BiScO3/BaxSr1−xTiO3 (x = 0.5) heterojunction, (001) orientation, at the in-plane lattice constant of NdGaO3 by an ML model of a dielectric-dependent hybrid + spin-orbit coupling (remark: this method failed a lab check) => hole barrier from the first layer into the second 0.79 eV
β-Al0.5Ga1.5O3/β-Al1.25Ga0.75O3 on β-Ga2O3(001) by an ML model of a dielectric-dependent hybrid + spin-orbit coupling (remark: this method failed a lab check) => hole barrier from the first layer into the second 0.21 eV
β-AlInxGa1−xO3 (x = 0.25)/β-(AlxGa1−x)2O3 (x = 0.75) heterojunction, (010) orientation, at the in-plane lattice constant of β-Ga2O3 by an ML model of a dielectric-dependent hybrid + spin-orbit coupling (remark: this method failed a lab check) => hole barrier from the first layer into the second 0.05 eV
BaTiO3/LaYO3 on La0.5Bi0.5ScO3(001) by an ML model of a dielectric-dependent hybrid + spin-orbit coupling (remark: this method failed a lab check) => hole barrier from the first layer into the second 0.40 eV
LaScO3/LaGaxIn1−xO3 (x = 0.5) heterojunction, (001) orientation, at the in-plane lattice constant of K0.5Ag0.5TaO3 by an ML model of a dielectric-dependent hybrid + spin-orbit coupling (remark: this method failed a lab check) => hole barrier from the first layer into the second 0.05 eV
Y0.5Bi0.5InO3/PbTiO3 on SrTiO3(001) by an ML model of a dielectric-dependent hybrid + spin-orbit coupling (remark: this method failed a lab check) => hole barrier from the first layer into the second -0.16 eV
β-AlInxGa1−xO3 (x = 0.5)/β-AlGaO3 heterojunction, (010) orientation, at the in-plane lattice constant of β-AlGaO3 by an ML model of a dielectric-dependent hybrid + spin-orbit coupling (remark: this method failed a lab check) => hole barrier from the first layer into the second 0.04 eV
Sr0.5Pb0.5Hf0.5Ge0.5O3/NaNbO3 heterojunction, (001) orientation, at the in-plane lattice constant of SrTiO3 by an ML model of a dielectric-dependent hybrid + spin-orbit coupling (remark: this method failed a lab check) => hole barrier from the first layer into the second 0.94 eV
NaNbO3/LaScO3 heterojunction, (001) orientation, at the in-plane lattice constant of PrScO3 by an ML model of a dielectric-dependent hybrid + spin-orbit coupling (remark: this method failed a lab check) => hole barrier from the first layer into the second 0.22 eV
LaYO3/NaSbO3 on Ba0.5Pb0.5ZrO3(001) by an ML model of a dielectric-dependent hybrid + spin-orbit coupling (remark: this method failed a lab check) => hole barrier from the first layer into the second 0.23 eV
CaHfO3/K0.5Ag0.5Ta0.75Sb0.25O3 on PbSnO3(001) by an ML model of a dielectric-dependent hybrid + spin-orbit coupling (remark: this method failed a lab check) => hole barrier from the first layer into the second -0.40 eV
BaTiO3/LaLuO3 heterojunction, (001) orientation, at the in-plane lattice constant of KTaO3 by an ML model of a dielectric-dependent hybrid + spin-orbit coupling (remark: this method failed a lab check) => hole barrier from the first layer into the second -0.21 eV
AgNbO3/SrZrxSn1−xO3 (x = 0.5) heterojunction, (001) orientation, at the in-plane lattice constant of Ba0.5Sr0.5HfO3 by an ML model of a dielectric-dependent hybrid + spin-orbit coupling (remark: this method failed a lab check) => hole barrier from the first layer into the second 1.35 eV
LaAlO3/Na0.5Ag0.5TaO3 on AgTa0.75Nb0.25O3(001) by an ML model of a dielectric-dependent hybrid + spin-orbit coupling (remark: this method failed a lab check) => hole barrier from the first layer into the second -0.37 eV
SrHfO3/BaxPb1−xTiO3 (x = 0.5) heterojunction, (001) orientation, at the in-plane lattice constant of KTaO3 by an ML model of a dielectric-dependent hybrid + spin-orbit coupling (remark: this method failed a lab check) => hole barrier from the first layer into the second -1.35 eV
LaScxIn1−xO3 (x = 0.5)/BaZrxSn1−xO3 (x = 0.25) heterojunction, (001) orientation, at the in-plane lattice constant of BaHf0.25Ti0.75O3 by an ML model of a dielectric-dependent hybrid + spin-orbit coupling (remark: this method failed a lab check) => hole barrier from the first layer into the second 0.59 eV